Estimates from a network trained on simulations for known or invented materials (not simulated directly)

Within ML-r2SCAN+rVV10, the (001) surface of CrVSe4 (P2/m) is found to have a WF of 5.78 eV.
Within ML-r2SCAN, amorphous Si$_{0.5}$Al$_{0.39}$Sc$_{0.11}$O$_{0.7}$N$_{0.7}$ (remark: a learned potential made the glass) is found to have a static relative permittivity of 9.5.
Within ML-r2SCAN, monoclinic Sr$_{3}$UO$_{14}$Te$_{4}$ (C2/c) is found to have a formation energy from the elements of -2.24 eV/atom.
orthorhombic ordered Zn$_{0.25}$Cd$_{0.75}$O (Pmn2$_{1}$) was studied in ML-GW (G0W0@HSE06), where its predicted band-gap energy equals 1.69 eV.
Within ML-r2SCAN, hexagonal CrTa$_{2}$Hf$_{2}$Y$_{2}$B$_{14}$ (P$\bar{6}$m2) is found to have a predicted band-gap energy of 0.00 eV.
Within ML-r2SCAN+rVV10, the (411) face of tetragonal Rb$_{2}$SeBr$_{4}$Cl$_{2}$ (I4/mmm) is found to have a surface energy per unit area of 0.20 J m⁻².
Within ML-r2SCAN, trigonal Y$_{4}$H$_{2}$O$_{9}$ (P$\bar{3}$c1) (temperature: 300 K) is found to have a lattice thermal conductivity κ$_{pure}$ of isotopically pure material of 3.5 W/(m·K).
The (210) face of tetragonal VZrN (P4/nmm) was studied in ML-r2SCAN, where its WF equals 3.27 eV.
Within ML-r2SCAN+U, the (010) surface of BaHfO4·H2O (C2/c) is found to have a surface energy per unit area of 0.58 J m⁻².
rhombohedral In$_{6}$Hf$_{3}$GeI$_{12}$Br$_{8}$ (R3m) was studied in ML-r2SCAN+rVV10, where its effective mass of electrons equals 2.05 m₀.
the junction between Ag0.5Na0.5TaO3 and LaGa0.5Al0.5O3, strained to BiAl0.75Sc0.25O3 (001) was studied in an ML model of a dielectric-dependent hybrid with spin–orbit coupling (remark: this method failed a lab check), where its valence band offset of Na$_{0.5}$Ag$_{0.5}$TaO$_{3}$ with respect to LaAl$_{0.5}$Ga$_{0.5}$O$_{3}$ equals 0.72 eV.
Within ML-r2SCAN+rVV10, monoclinic Cu$_{2}$SrTe$_{2}$ (Pm) (temperature: 300 K) is found to have a lattice thermal conductivity κ$_{pure}$ of isotopically pure material of 0.74 W/(m·K).
amorphous ZrO$_{2}$ covered by Ti$_{3}$In was studied in ML-r2SCAN (remark: a learned potential made the glass), where its work of separation W$_{sep}$ without relaxation equals 3.35 J m⁻².
Within ML-r2SCAN, rhombohedral Sn$_{2}$CaLi$_{2}$Te$_{4}$ (R$\bar{3}$m) is found to have a high-frequency dielectric constant of 10.2.
Within ML-r2SCAN on a learned potential's paths, migration of the Sn vacancy in rhombohedral Sn$_{2}$Nb (R$\bar{3}$c) (path: the easiest) is found to have a barrier height for migration of 0.48 eV.
Within ML-r2SCAN+rVV10, CoAuTe4 (P2/m) is found to have an intraband plasma frequency of 2.05 eV.
Within ML-HSE06 with spin–orbit coupling, the Al$_{0.5625}$Ga$_{0.4375}$As$_{0.0625}$P$_{0.9375}$/Al$_{0.9375}$Ga$_{0.0625}$As$_{0.25}$P$_{0.75}$ interface, coherently strained to (110)-oriented InP (remark: this method failed a lab check) is found to have a conduction band offset of Al$_{0.9375}$Ga$_{0.0625}$As$_{0.25}$P$_{0.75}$ with respect to Al$_{0.5625}$Ga$_{0.4375}$As$_{0.0625}$P$_{0.9375}$ of 0.02 eV.
monoclinic NaRbTe$_{5}$ (Cm) (temperature: 300 K) was studied in ML-r2SCAN, where its lattice thermal conductivity κ$_{pure}$ of isotopically pure material equals 0.46 W/(m·K).
I4/mmm Pt2Si(101) on Pca21 ZrO2(110), fit 2 was studied in ML-r2SCAN+rVV10 with HSE06 band edges (remark: this method failed a lab check), where its barrier height Φ$_{Bn}$ equals 2.36 eV.
TiSi on AlSb(110) was studied in ML-r2SCAN, where its specific interfacial energy equals 1.28 J m⁻².
the Rh(100)/ML MoS$_{2}$ contact was studied in ML-r2SCAN+rVV10 with HSE06 band edges (remark: this method failed a lab check), where its barrier height Φ$_{Bn}$ equals 0.89 eV.
Within ML-r2SCAN, the (001) face of monoclinic SnIrTe (P2$_{1}$/c) (from the bulk band edges) is found to have an ionization potential (IP) of 4.84 eV.
Within ML-r2SCAN+rVV10, amorphous 56.1HfO$_{2}$·25.2Ta$_{2}$O$_{5}$·18.7Al$_{2}$O$_{3}$ (remark: a learned potential made the glass) is found to have a tensile modulus of 126 GPa.
Within ML-r2SCAN+rVV10, Po3Sn7O20 (Cmmm) is found to have a shear modulus of 89 GPa.